Approximate values from a learned model for real and hypothetical materials

* CrB2 (P6/mmm), boron–chromium anti-site defect pair, charge: 0: ML-r²SCAN site-exchange energy for two neighboring atoms 6.35 eV
* Nb6CrNiO14F8 (R-3), nickel–chromium anti-site defect pair, charge: 0: ML-r²SCAN site-exchange energy for two neighboring atoms 1.12 eV
* Ti6O2N3 (C2/m), nitrogen–titanium anti-site defect pair, charge: 0: ML-r²SCAN site-exchange energy for two neighboring atoms 9.17 eV
* Mg6Sc3Ni15Ge3Bi10 (P-3m1), Ni and Sc on each other's sites, charge: 0: ML-r²SCAN site-exchange energy for two neighboring atoms 2.06 eV
* LaPtGaAl2 (I4mm), lanthanum–platinum anti-site defect pair, charge: 0: ML-r²SCAN site-exchange energy for two neighboring atoms 4.93 eV
* Ca4CuAsS3 (P63/mmc), calcium–arsenic anti-site defect pair, charge: 0: ML-r²SCAN+rVV10 site-exchange energy for two neighboring atoms 7.42 eV
* Cr2ZrO5 (P4/n), chromium–zirconium anti-site defect pair, charge: 0: ML-r²SCAN site-exchange energy for two neighboring atoms 2.48 eV
* Mg4La2RuSbO12 (C2/m), ruthenium–antimony anti-site defect pair, charge: 0: ML-r²SCAN site-exchange energy for two neighboring atoms 0.00 eV
* Sr4Pt3Cu (Pmm2), copper–platinum anti-site defect pair, charge: 0: ML-r²SCAN site-exchange energy for two neighboring atoms 0.18 eV
* RuO2 (Fddd), oxygen–ruthenium anti-site defect pair, charge: 0: ML-r²SCAN site-exchange energy for two neighboring atoms 7.04 eV
* Nb4W3 (R-3m), niobium–tungsten anti-site defect pair, charge: 0: ML-r²SCAN site-exchange energy for two neighboring atoms -0.10 eV
* CaGa4Al8 (I4/mmm), aluminum–gallium anti-site defect pair, charge: 0: ML-r²SCAN site-exchange energy for two neighboring atoms 0.06 eV
* Hf3Te2 (P4/mnc), hafnium–tellurium anti-site defect pair, charge: 0: ML-r²SCAN site-exchange energy for two neighboring atoms 3.54 eV
* La2MgHfO6 (P21/c), magnesium–lanthanum anti-site defect pair, charge: 0: ML-r²SCAN+U site-exchange energy for two neighboring atoms 2.78 eV
* spinel Sc2ZnTe4, scandium–zinc anti-site defect pair, charge: 0: ML-r²SCAN+rVV10 site-exchange energy for two neighboring atoms 1.32 eV
* GaS (C2/m), sulfur–gallium anti-site defect pair, charge: 0: ML-r²SCAN+rVV10 site-exchange energy for two neighboring atoms 4.97 eV